GeH2I2 [C2/m] by ML-r2SCAN+rVV10 shifted to the HSE06 gap => ideal solar cell efficiency for a 0.5 μm thick absorber with direct absorption only 3 %
CuLaP [No. 194] by ML-r2SCAN meta-GGA => average sound speed v_avg 3.4 km s⁻¹
CaO₁₆P₃Ti₂W₂ [No. 9] by ML-r2SCAN+U => hole effective mass along [001] 13 m₀
Hg₃Ho₂Zn₂ [No. 12] by ML-r2SCAN meta-GGA => Poisson's ratio 0.32
NaO₅SbTe [No. 2] by ML-r2SCAN shifted to the HSE06 gap => n(0) 2.0
Co₂O₆PdRb₂ [No. 4] by ML-r2SCAN+U shifted to the HSE06 gap => lowest photon energy with direct absorption coefficient α_dir ≥ 10 μm⁻¹ 3.1 eV
Br₂C₈Cl₂CuFr₆N₄ [No. 14] by ML-r2SCAN+rVV10 => elastic stiffness constant C33 36 GPa
AsCrFPd [No. 137] by ML-r2SCAN+rVV10 => energy by which FM order is favored over the best competing order -43 meV per magnetic atom
Cr₃Mo₃Nb₃RuTa₆ [No. 71] by ML-r2SCAN meta-GGA => imaginary part of the dielectric constant due to interband transitions at 3 eV 22
C₁₇H₁₄N₄OS [No. 2] by ML-HSE06 hybrid DFT => n_max − n_min 0.38
Ni2Ge [P-3m1] by ML-r2SCAN meta-GGA => reflectivity at 650 nm 55 %
ruthenium diarsenide (010) (Pnnm) on LaAsTe(100) (Pnma) by ML-r2SCAN+rVV10 => interface dipole Δ 2.4 eV